Machine-learning estimates, not calculations

ML-estimated HSE06 run on monoclinic ZrO2, pair made of Nb at the Zr position and Fe at the Zr position (Nb_Zr–Fe_Zr) finished: complex binding energy (neutral defects, positive = bound) = 2.82 eV
surrogate HSE06 run on bixbyite In2O3, pair made of Co in an interstitial position and Ge at the In position (Co_i–Ge_In) finished: complex binding energy (Ge_In^+ + Co_i^+ → (Ge_In–Co_i)^2+, positive = bound) = -0.16 eV
estimated HSE06 run on alpha-quartz GeO2, pair made of Zr at the Ge position and Te at the O position (Zr_Ge–Te_O) finished: complex binding energy (Te_O^+ + Zr_Ge^0 → (Te_O–Zr_Ge)^+, positive = bound) = 0.67 eV
ML-estimated HSE06 run on monoclinic HfO2, pair made of Na in an interstitial position and Cu in an interstitial position (Na_i–Cu_i) finished: complex binding energy (neutral defects, positive = bound) = 1.43 eV
ML-estimated HSE06 run on α-Al2O3, pair made of Mn in an interstitial position and Ca at the Al position (Mn_i–Ca_Al) finished: complex binding energy (Ca_Al^- + Mn_i^2+ → (Ca_Al–Mn_i)^+, positive = bound) = 1.17 eV
ML-predicted HSE06 run on ordered Hf0.5Zr0.5O2 (space group Pc), pair made of W at the Hf position and Ge at the Zr position (W_Hf–Ge_Zr), ordered arrangement of the alloy atoms finished: complex binding energy (Ge_Zr^2- + W_Hf^0 → (Ge_Zr–W_Hf)^2-, positive = bound) = 0.15 eV
ML-predicted HSE06 run on diamond cubic Si (space group Fd-3m), pair made of Au at a substitutional site and Al at a substitutional site (Au_Si–Al_Si) finished: complex binding energy (Fermi energy at the conduction band edge, positive = bound) = 0.31 eV
ML-HSE06 run on 4H-SiC (space group P6_3mc), pair made of Lu at the Si position and Ga at the C position (Lu_Si–Ga_C) finished: complex binding energy (Ga_C^+ + Lu_Si^+ → (Ga_C–Lu_Si)^2+, positive = bound) = 1.78 eV
ML-HSE06 run on wurtzite AlN (space group P63mc), S on N's site next to Sb on Al's site finished: complex binding energy (S_N^0 + Sb_Al^0 → (S_N–Sb_Al)^0, positive = bound) = 1.16 eV
estimated HSE06 run on beta-Ga2O3 (space group C2/m), pair made of Zn at the Ga position and Mo at the Ga position (Zn_Ga–Mo_Ga) finished: complex binding energy (Fermi level at the host's own trapped hole's level, positive = bound) = 0.15 eV
ML-predicted HSE06 run on InGaZnO4 (space group P2/m), pair made of Mn at the Ga position and F at the O position (Mn_Ga–F_O), ordered arrangement of the alloy atoms finished: complex binding energy (neutral defects, positive = bound) = 0.12 eV
ML-HSE06 run on beta-Si3N4, pair made of H in an interstitial position and Zn at the Si position (H_i–Zn_Si) finished: complex binding energy (Zn_Si^2- + H_i^+ → (Zn_Si–H_i)^-, positive = bound) = 2.06 eV